1. Zr4V4InNi4Ag3 in F-43m: ML-hybrid DFT (HSE06) estimated energy gap 0.0 eV
2. C2H8AgClP2O4 in P21/c: ML-r²SCAN+rVV10 effective mass of holes 5 m_0
3. C12H12Cl2N2F3 in P-1: ML-hybrid DFT (HSE06) estimated energy gap 3.7 eV
4. Fm-3m BaSe(100) on R-3m Sr3V2O8(01-12): ML-r²SCAN+rVV10 (remark: this method failed a lab check) interface separation energy 0.6 J m-2
5. tetragonal ZrSiO4(100) deposited on rhombohedral NaYS2(0001), lattice match 3: ML-r²SCAN+rVV10 (remark: this method failed a lab check) interface separation energy 0.3 J m-2
6. bilayer VNi2Te3: ML-r²SCAN+rVV10 (remark: this method failed a lab check) separation work 0.36 J m-2
7. amorphous Hf51V49 oxide: ML-DFT (r2SCAN) (remark: a learned potential made the glass) static k value 18
8. cubic SnTe(100) deposited on rhombohedral Sb(0001): ML-r²SCAN+rVV10 (remark: this method failed a lab check) interface separation energy 0.5 J m-2
9. P-3m1 HfTe2(0001) on F-43m ZnS(111)B, fit 2: ML-r²SCAN+rVV10 with HSE06 band edges (remark: this method failed a lab check) E_c − E_F at the interface 2.8 eV
10. LiMoTcO7 (110) surface in Cmc2_1: ML-r²SCAN+U+rVV10 valence band maximum below the vacuum level 8.4 eV
11. non-crystalline Y14.3Ta13.5Si9.8O37.4N25: ML-hybrid DFT (HSE06) (remark: a learned potential made the glass) estimated E_g (with band tails) 3.6 eV
12. BaSrTi2O6 in P4mm, (001) surface: ML-DFT (r2SCAN) valence band maximum below the vacuum level 4.3 eV
13. ZrTi3N4 in Pm-3m, N vacancy hopping, path: the easiest: ML-r²SCAN on a learned potential's paths migration barrier 2.7 eV
14. In0.9375Ga0.0625As0.5625P0.4375/InAs0.625P0.375 on Ge(110): ML-HSE06 + SOC (remark: this method failed a lab check) valence band offset ΔE_v (positive if lower in InAs0.625P0.375) -0.1 eV
15. non-crystalline Ga11.3Si10.2Sn8In6.9O63.6: ML-r²SCAN+rVV10 (remark: a learned potential made the glass) density ρ 5.0 g/cc
16. Zr5Hg3 (001) surface in I4/mcm: ML-DFT (r2SCAN) work function Φ 3.8 eV
17. MgTi8Fe2O20 in R3: ML-DFT (r2SCAN) (remark: without LO-TO splitting) highest Γ-point phonon frequency 805 cm-1
18. SrLiIn4 in Pmmm: ML-DFT (r2SCAN) bulk resistivity at room temperature 26 micro-ohm cm
19. hexagonal ZrB2(11-20) deposited on tetragonal AuI(001), lattice match 2: ML-r²SCAN+rVV10 with HSE06 band edges (remark: this method failed a lab check) E_c − E_F at the interface 1.5 eV
20. K3ScGe2O7 in P63/mmc: ML-DFT (r2SCAN) (remark: without LO-TO splitting) highest Γ-point phonon frequency 909 cm-1
21. Ba28ScBi8O30 in Pm-3m: ML-r²SCAN+rVV10 estimated energy gap 0.0 eV
22. HgGa4Sb4Te in R3m, Er substituting for Hg (ErHg), under the most favorable growth conditions for the defect: ML-r²SCAN+rVV10 with HSE06 band edges (remark: further charges may be stable) formation energy with the Fermi level at midgap 1.6 eV
23. orthorhombic PtGe2(101) deposited on orthorhombic CaH2(011): ML-r²SCAN+rVV10 with HSE06 band edges (remark: this method failed a lab check) E_c − E_F at the interface 1.5 eV
24. non-crystalline Ti26.1In7La1.7O65.2: ML-r²SCAN+rVV10 (remark: a learned potential made the glass) energy of formation from the elements -3.1 eV atom⁻¹